Estimates, from a fitted model

# ML-estimated band gap [eV]; ML-estimated ΔH_f [eV atom⁻¹]; ML-estimated thermal conductivity [W/(m K)]
Bi₂Te₁.₈₄₇₇S₁.₀₂₂₇I₀.₀₀₅O₀.₁₁₃₆ [R3̄m]: 0.32 -0.25 0.67
CsNdHgS₃: 3.04 -1.49 0.70
Ta7Cu3S19 [P63/m]: 0.93 -0.94 4.06
Cs₀.₆Rb₂.₄Ag₉P₄S₁₆: 2.64 -0.54 0.309
In₈S₆.₃₅Te₈.₆₅ [C2/c]: 1.20 -0.44 0.93
K₀.₀₄Na₀.₉₆VO₃: 2.98 -2.39 2.36
GeSe₃Si [Pnma]: 1.91 -0.44 1.65
SrCd₁.₈Be₀.₂P₂: 1.44 -0.70 2.58
Ca₂FeGe₂O₇ [P4̄2₁m]: 3.02 -2.43 2.26
Er₀.₁₈Tb₀.₈₂BO₃: 6.22 -3.42 3.03
Cs2AgBiBrI5: 1.99 -1.02 0.284
Ca₄O₃: 1.64 -2.73 4.81
Hg₃La₂(SCl₄)₂: 3.78 -1.63 0.51
Be₂.₉₈Ca₀.₀₂N₂: 3.79 -1.24 22.2
Bi(GaS₂)₃: 2.13 -0.74 1.16
Mg3Mo2O9 [P21/m]: 4.26 -2.49 2.99
Co(NCBr)₂ [C2/m]: 3.40 0.05 3.10
Na₃CdSmSe₄: 2.21 -1.38 0.94
Be₄Nb₂O₉: 4.33 -2.99 5.9
V₄B₀.₁Cr₁.₉O₁₃: 2.38 -2.35 3.68
NaIn₅Ag₂GeSe₁₁: 1.44 -0.59 0.80
Sr3HfSn2O9: 4.63 -2.97 3.38
SrLi₆CuPd₃O₈: 1.55 -1.66 2.89
Sb7.76B0.24Pb9S21: 1.52 -0.40 0.66